# Properties predicted by machine learning (not calculations)

* amorphous Si0.7La0.16B0.14O0.79N0.7: ML-r²SCAN (remark: a learned potential made the glass) static dielectric constant 9.2
* amorphous HfO2–Y2O3–La2O3 (55.1 mol% HfO2, 27.5 mol% Y2O3, 17.4 mol% La2O3): ML-r²SCAN (remark: a learned potential made the glass) static dielectric constant 20.8
* amorphous Hf0.87Al0.13O0.38N1.03: ML-r²SCAN (remark: a learned potential made the glass) static dielectric constant 24.4
* amorphous H46Cu27Si24Fe3 (2.142 g/cc): ML-r²SCAN (remark: a learned potential made the glass) static dielectric constant 13.7
* amorphous Nb2O5–SiO2–La2O3 (58.5 mol% Nb2O5, 30.5 mol% SiO2, 11 mol% La2O3): ML-r²SCAN (remark: a learned potential made the glass) static dielectric constant 18.2
* amorphous Ta2O5–PbO (57.5 mol% Ta2O5, 42.5 mol% PbO): ML-r²SCAN (remark: a learned potential made the glass) static dielectric constant 20.5
* amorphous P75Al19La6 oxide: ML-r²SCAN (remark: a learned potential made the glass) static dielectric constant 5.28
* amorphous Ge52As27Te21: ML-r²SCAN (remark: a learned potential made the glass) static dielectric constant 25.3